Estimated by a model fitted to DFT

TiSi (210) [Pnma]/HfS₃ (001) [P2₁/m]
functional: ML-predicted r2SCAN+rVV10
remark: this method failed a lab check: work of separation
interface separation energy: 1 J m⁻²

I4/mmm NbGa3(112) on C2/m NbSb2(001)
functional: ML-predicted r2SCAN+rVV10
interface separation energy: 2.88 J m⁻²

WP₂ (021) [Cmc2₁]/6H SiC (101̄0)
functional: ML-predicted r2SCAN+rVV10
remark: this method failed a lab check: work of separation
interface separation energy: 3.02 J m⁻²

ScPdSb (100) [F4̄3m]/ZnTe (100) [F4̄3m]
functional: ML-predicted r2SCAN+rVV10
interface separation energy: 1.32 J m⁻²

YZn (100) [Pm3̄m]/Na (111) [Im3̄m]
functional: ML-predicted r2SCAN+rVV10
interface separation energy: 1.16 J m⁻²

Nd₂O₃ (0001) [P3̄m1]/Nd₂O₂Se (0001) [P3̄m1]
functional: ML-predicted r2SCAN+rVV10
interface separation energy: 2.29 J m⁻²

Ta (110) [Im3̄m]/Te₂O₅ (101̄) [P2₁]
functional: ML-predicted r2SCAN+rVV10
remark: this method failed a lab check: work of separation
interface separation energy: 5.32 J m⁻²

CuAu (101) bonded to RuB₂ (210)
functional: ML-predicted r2SCAN+rVV10
remark: this method has passed no lab check, and failed one on pairs that react
work of interfacial separation per unit area: 2.81 J m⁻²

Fm-3m Al(100) on R-3m RbLaO2(10-14)
functional: ML-predicted r2SCAN+rVV10
remark: this method failed a lab check: work of separation
interface separation energy: 0.74 J m⁻²

Al (111) [Fm3̄m]/HfW₂ (111) [Fd3̄m]
functional: ML-predicted r2SCAN+rVV10
interface separation energy: 4.56 J m⁻²

NbB (010) [Cmcm]/LaSn₃ (110) [Pm3̄m]
functional: ML-predicted r2SCAN+rVV10
interface separation energy: 3.04 J m⁻²

HfB₂ (0001) [P6/mmm]/PtSi (101) [Pnma]
functional: ML-predicted r2SCAN+rVV10
interface separation energy: 4.64 J m⁻²